{"compound": "TaO2(100)/Ag2ZnSiS4(010) Schottky contact", "method": "ML-r²SCAN+rVV10 with HSE06 band edges", "remark": "this method failed a lab check", "n-type Schottky barrier height [eV]": 0.95}
{"compound": "CuSe2(010)/cubic C(111) Schottky contact", "method": "ML-r²SCAN+rVV10 with HSE06 band edges", "remark": "this method failed a lab check", "n-type Schottky barrier height [eV]": 3.81}
{"compound": "TaB2(0001)/Bi2Se3(0001) Schottky contact", "method": "ML-r²SCAN+rVV10 with HSE06 band edges", "remark": "this method failed a lab check", "n-type Schottky barrier height [eV]": -0.68}
{"compound": "YCu5(10-10)/ScBO3(10-14) Schottky contact", "method": "ML-r²SCAN+rVV10 with HSE06 band edges", "remark": "this method failed a lab check", "n-type Schottky barrier height [eV]": 1.29}
{"compound": "NbIr(101)/ZnAl2Te4(100) Schottky contact", "method": "ML-r²SCAN+rVV10 with HSE06 band edges", "remark": "this method failed a lab check", "n-type Schottky barrier height [eV]": 1.50}
{"compound": "Cr(100)/GaAs(110) Schottky contact", "method": "ML-r²SCAN+rVV10 with HSE06 band edges", "remark": "this method failed a lab check", "n-type Schottky barrier height [eV]": 0.70}
{"compound": "ZrNi3(10-10)/NaBr(100) Schottky contact", "method": "ML-r²SCAN+rVV10 with HSE06 band edges", "remark": "this method failed a lab check", "n-type Schottky barrier height [eV]": 1.38}
{"compound": "NiSi2(110)/MgGeO3(110) Schottky contact", "method": "ML-r²SCAN+rVV10 with HSE06 band edges", "remark": "this method failed a lab check", "n-type Schottky barrier height [eV]": 0.42}
{"compound": "Ta2C(01-11)/CuPN2(101) Schottky contact", "method": "ML-r²SCAN+rVV10 with HSE06 band edges", "remark": "this method failed a lab check", "n-type Schottky barrier height [eV]": 1.90}
{"compound": "Ta2N(10-10)/tetragonal GeO2(100) Schottky contact", "method": "ML-r²SCAN+rVV10 with HSE06 band edges", "remark": "this method failed a lab check", "n-type Schottky barrier height [eV]": -0.07}
{"compound": "Cu2SnTe3(010)/Ag2BaSnSe4(010) Schottky contact", "method": "ML-r²SCAN+rVV10 with HSE06 band edges", "remark": "this method failed a lab check", "n-type Schottky barrier height [eV]": 0.61}
{"compound": "YIr2(111)/InF3(01-12) Schottky contact", "method": "ML-r²SCAN+rVV10 with HSE06 band edges", "remark": "this method failed a lab check", "n-type Schottky barrier height [eV]": 0.11}
{"compound": "CuAl2(101)/Bi2MgO6(100) Schottky contact", "method": "ML-r²SCAN+rVV10 with HSE06 band edges", "remark": "this method failed a lab check", "n-type Schottky barrier height [eV]": -1.05}
{"compound": "Pm-3m TbZn(111) on Pnma CaTiO3(001)", "method": "ML-r²SCAN+rVV10 with HSE06 band edges", "remark": "this method failed a lab check; 4f levels left out", "n-type Schottky barrier height [eV]": 0.17}
{"compound": "LaGa2(10-11)/rhombohedral Al2O3(01-12) Schottky contact", "method": "ML-r²SCAN+rVV10 with HSE06 band edges", "remark": "this method failed a lab check", "n-type Schottky barrier height [eV]": 3.40}
{"compound": "Fe(110)/SiC(100) [F-43m] Schottky contact", "method": "ML-r²SCAN+rVV10 with HSE06 band edges", "remark": "this method failed a lab check", "n-type Schottky barrier height [eV]": 0.51}
{"compound": "Fe3Si(111)/CaAgP(10-10) Schottky contact", "method": "ML-r²SCAN+rVV10 with HSE06 band edges", "remark": "this method failed a lab check", "n-type Schottky barrier height [eV]": 0.01}
{"compound": "Pnma NiSi(001) on Ia-3 Lu2O3(110)", "method": "ML-r²SCAN+rVV10 with HSE06 band edges", "remark": "this method failed a lab check", "n-type Schottky barrier height [eV]": 1.50}
{"compound": "Ni2Si(001)/TiO2(100) [P42/mnm] Schottky contact", "method": "ML-r²SCAN+rVV10 with HSE06 band edges", "remark": "this method failed a lab check", "n-type Schottky barrier height [eV]": 0.45}
{"compound": "P63/mmc WB2(0001) on Cmc21 Bi2GeO5(100)", "method": "ML-r²SCAN+rVV10 with HSE06 band edges", "remark": "this method failed a lab check", "n-type Schottky barrier height [eV]": 1.15}
{"compound": "δ-NbN(100)/B(11-20) Schottky contact, coincidence cell 2", "method": "ML-r²SCAN+rVV10 with HSE06 band edges", "remark": "this method failed a lab check", "n-type Schottky barrier height [eV]": 1.95}
{"compound": "P-6m2 TaN(10-10) on Pnma LaYO3(110)", "method": "ML-r²SCAN+rVV10 with HSE06 band edges", "remark": "this method failed a lab check", "n-type Schottky barrier height [eV]": 3.39}
{"compound": "Pd(100)/B(10-11) Schottky contact", "method": "ML-r²SCAN+rVV10 with HSE06 band edges", "remark": "this method failed a lab check", "n-type Schottky barrier height [eV]": 1.69}
{"compound": "Ag2F(01-11)/Nb2Se9(001) Schottky contact", "method": "ML-r²SCAN+rVV10 with HSE06 band edges", "remark": "this method failed a lab check", "n-type Schottky barrier height [eV]": 0.62}